Machine-learning estimates for known or invented materials.

Hf0.37Zr0.31Ti0.24Mg0.08Ox glass | ML-r²SCAN+rVV10 (remark: a learned potential made the glass) | energy of formation -3.56 eV per atom
amorphous La63Si37 oxide | ML-r²SCAN+rVV10 (remark: a learned potential made the glass) | energy of formation -3.53 eV per atom
Si0.55B0.26Al0.11Zr0.08Ox glass | ML-r²SCAN+rVV10 (remark: a learned potential made the glass) | energy of formation -2.92 eV per atom
P–Se–S glass (23 at.% P, 56 at.% Se and 21 at.% S) | ML-r²SCAN+rVV10 (remark: a learned potential made the glass) | energy of formation 0.00 eV per atom
Cu–Zr–N glass (57 at.% Cu, 12 at.% Zr and 31 at.% N) | ML-r²SCAN (remark: a learned potential made the glass) | energy of formation -0.08 eV per atom
Sn0.63Ge0.19Zn0.18Ox glass | ML-r²SCAN+rVV10 (remark: a learned potential made the glass) | energy of formation -1.71 eV per atom
Fe–Co–B glass (57 at.% Fe, 6 at.% Co and 37 at.% B) | ML-r²SCAN (remark: a learned potential made the glass) | energy of formation -0.04 eV per atom
In–Ge–S glass (32 at.% In, 46 at.% Ge and 22 at.% S) | ML-r²SCAN+rVV10 (remark: a learned potential made the glass) | energy of formation -0.14 eV per atom
Ag–Se glass (24 at.% Ag and 76 at.% Se) | ML-r²SCAN+rVV10 (remark: a learned potential made the glass) | energy of formation 0.05 eV per atom
amorphous In54Sn38Ge8 oxide | ML-r²SCAN+rVV10 (remark: a learned potential made the glass) | energy of formation -1.77 eV per atom
Hf–Si glass (16 at.% Hf and 84 at.% Si, ρ = 2.289 g/cm³) | ML-r²SCAN+rVV10 (remark: a learned potential made the glass) | energy of formation 0.08 eV per atom
Si0.39Al0.33Y0.28Ox glass | ML-r²SCAN+rVV10 (remark: a learned potential made the glass) | energy of formation -3.31 eV per atom
SiGaOx glass (Si:Ga = 85:15) | ML-r²SCAN+rVV10 (remark: a learned potential made the glass) | energy of formation -2.81 eV per atom
GaSnOx glass (Ga:Sn = 81:19) | ML-r²SCAN+rVV10 (remark: a learned potential made the glass) | energy of formation -1.94 eV per atom
Sn0.52Al0.33Lu0.15Ox glass | ML-r²SCAN+rVV10 (remark: a learned potential made the glass) | energy of formation -2.46 eV per atom
Hf-Al-O-N glass (cation ratio Hf:Al = 70:30, N/(N+O) = 0.24) | ML-r²SCAN+rVV10 (remark: a learned potential made the glass) | energy of formation -3.07 eV per atom
Si-Al-La-O-N glass (cation ratio Si:Al:La = 63:22:15, N/(N+O) = 0.23) | ML-r²SCAN+rVV10 (remark: a learned potential made the glass) | energy of formation -2.67 eV per atom
Zr–B glass (59 at.% Zr and 41 at.% B, ρ = 2.475 g/cm³) | ML-r²SCAN+rVV10 (remark: a learned potential made the glass) | energy of formation -0.20 eV per atom
Sb–Se–S glass (45 at.% Sb, 49 at.% Se and 6 at.% S) | ML-r²SCAN+rVV10 (remark: a learned potential made the glass) | energy of formation -0.16 eV per atom
Sn0.64Ge0.17In0.13Zn0.06Ox glass | ML-r²SCAN+rVV10 (remark: a learned potential made the glass) | energy of formation -1.73 eV per atom
Co–W–Si–P glass (15 at.% Co, 7 at.% W, 71 at.% Si and 7 at.% P) | ML-r²SCAN (remark: a learned potential made the glass) | energy of formation 0.12 eV per atom
Zn0.39In0.27Sn0.25Ge0.09Ox glass | ML-r²SCAN+rVV10 (remark: a learned potential made the glass) | energy of formation -1.71 eV per atom
Si-B-Zr-O-N glass (cation ratio Si:B:Zr = 71:22:7, N/(N+O) = 0.1) | ML-r²SCAN+rVV10 (remark: a learned potential made the glass) | energy of formation -2.70 eV per atom
amorphous Zr65Ta27Al8 oxide | ML-r²SCAN+rVV10 (remark: a learned potential made the glass) | energy of formation -3.45 eV per atom
ZrSiLaSnOx glass (Zr:Si:La:Sn = 80:12:6:2) | ML-r²SCAN+rVV10 (remark: a learned potential made the glass) | energy of formation -3.56 eV per atom
As–Te–Se glass (16 at.% As, 3 at.% Te and 81 at.% Se) | ML-r²SCAN+rVV10 (remark: a learned potential made the glass) | energy of formation 0.06 eV per atom
W–Mo glass (52 at.% W and 48 at.% Mo) | ML-r²SCAN (remark: a learned potential made the glass) | energy of formation 0.40 eV per atom
Ge–As–S glass (9 at.% Ge, 8 at.% As and 83 at.% S) | ML-r²SCAN+rVV10 (remark: a learned potential made the glass) | energy of formation -0.04 eV per atom
Al0.51P0.25Zr0.24Ox glass | ML-r²SCAN+rVV10 (remark: a learned potential made the glass) | energy of formation -3.13 eV per atom
Ge–Si–Se glass (7 at.% Ge, 37 at.% Si and 56 at.% Se) | ML-r²SCAN+rVV10 (remark: a learned potential made the glass) | energy of formation -0.28 eV per atom
amorphous Ta75Cu25 | ML-r²SCAN (remark: a learned potential made the glass) | energy of formation 0.20 eV per atom
Fe–Al–Ti glass (84 at.% Fe, 9 at.% Al and 7 at.% Ti) | ML-r²SCAN (remark: a learned potential made the glass) | energy of formation 0.04 eV per atom